## Mn₅Sb₄ (manganese antimonide) [I4/m, #87]
ML-r²SCAN results
elastic constant (C66): 28.4 GPa

## YCr₂CuSi₂ (yttrium chromium copper silicide) [Cmmm, #65]
ML-PBEsol results
states at Fermi level: 0.481 per eV per atom

## Mg-V-Mo-W compound Mg₈V₁₂Mo₃W₉ [R-3m, #166]
ML-r²SCAN results
Debye temperature: 351 K

## Immm Sr₂PdO₃(001) on I4/mmm Nd₂O₂Te(101)
ML-r²SCAN+rVV10 with HSE06 band edges results
remark: 4f levels left out
conduction offset (film less substrate): -1.30 eV

## Pt₁₂Zn₃Al₁₅YBa₉ [P4mm, #99]
ML-r²SCAN results
interband ε2 (1.5 eV): 20.8

## SrLaGa4 [Immm]
ML-r²SCAN results
interband ε2 (1.25 eV): 21.1

## BaMg2Si4As8S [I-4]
ML-r²SCAN results
ionic permittivity: 4.9

## Pd-Al-Sn compound Pd₃Al₃Sn₂ [Pmmm, #47]
ML-r²SCAN results
interband ε2 (1 eV): 37.9

## aluminum niobate [C2/m, #12]
ML-HSE06, on the structure from r²SCAN+U, of the electrons alone, at long wavelengths results
birefringence: 0.096

## SrZnSn₂O₆ (strontium zinc tin oxide) [Pmn2₁, #31]
ML-r²SCAN results
largest harvesting figure: 1.93 GPa

## Y₃KO₄F₂ [P-3m1, #164]
ML-r²SCAN+rVV10 results
elastic constant (C11): 213 GPa

## Ni5Pd2Mg [Fmmm]
ML-r²SCAN results
cohesive energy: 4.25 eV/atom

## Zn-Cu-Au-In compound ZnCu₂Au₃In₃ [P-62m, #189]
ML-r²SCAN results
daylight through a 10 nm film: 19.7 %

## Ni4Zn2N [Cmmm]
ML-r²SCAN results
states at Fermi level: 0.531 per eV per atom

## Nb-Al compound Nb₄Al [I4/m, #87]
ML-r²SCAN results
interband ε2 (0.75 eV): 71

## C₁₁H₁₂ClN₃O [P-1, #2]
ML-r²SCAN+rVV10 shifted to the HSE06 gap results
onset of direct absorption at 10 per μm: 4.15 eV

## BiTaSc₂TeS₃ [P6₃/mmc, #194]
ML-r²SCAN+rVV10 results
hydrostatic bulk modulus: 61 GPa

## La₂SbO₅F [P2₁/c, #14], for T = 300 K
ML-r²SCAN results
tunnelling percent of conductivity: 17.3

## V-W-Ni compound VWNi [P4/nmm, #129]
ML-r²SCAN results
interband ε2 (1.25 eV): 40.0

## Hf-Pd-Ag compound HfPdAg [C2/m, #12]
ML-r²SCAN results
interband ε2 (1 eV): 14.0

## SrPd₄Te₈ (strontium palladium telluride) [R-3m, #166]
ML-r²SCAN+rVV10 results
Debye temperature of the mean phonon frequency: 216 K

## SrNi₂O₄ (strontium nickel oxide) [R-3m, #166]
ML-r²SCAN+U results
net magnetic moment: 0.002 μB per atom

## Ba₆AgIn₂N (barium silver indium nitride) [P2₁/c, #14]
ML-r²SCAN results
elastic constant (C13): 15 GPa

## P-62m Pd₂Si(10-10) on top of P4/nmm InBi(102)
ML-r²SCAN+rVV10 results
contact potential: 0.53 eV

## BaAg₂TiTe₄ (barium silver titanium telluride) [I222, #23]
ML-r²SCAN results
electron density of states mass: 2.21 m_e

## BaYCuSe₃ (barium yttrium copper selenide) [Cmcm, #63], for T = 300 K
ML-r²SCAN+rVV10 results
heat capacity weighted anharmonic linewidth percent of frequency: 2.19

## Y2Sc3Ag5S10 [Pmm2]
ML-r²SCAN results
vibrational free energy (50 K): 30.4 meV/atom

## Na3Tl3GeO8 [R-3m]
ML-r²SCAN shifted to the HSE06 gap results
refractive index at 589 nm (across c): 2.19

## Pt-Ru compound PtRu₃ [C2/m, #12]
ML-r²SCAN results
Young's modulus: 454 GPa

## Mn₃FeB₄ (manganese iron boride) [Pm, #6]
ML-r²SCAN results
log moment slope with log volume: 1.35

## amorphous La₀.₆₇Hf₀.₂₉Si₀.₀₄Ox
ML-r²SCAN+rVV10 results
remark: a learned potential made the glass
mean coordination of the cations: 6.45

## Zn₂ScNbO₆ (zinc scandium niobium oxide) [R3, #146]
ML-r²SCAN results
estimated gap slope with log volume: -0.39 eV